Machine-learning estimates, not calculations

Within ML-predicted r2SCAN, Ta on interstitial sites, q = +3 in SiC (F-43m) (3C) is found to have an activation energy for migration of 2.08 eV.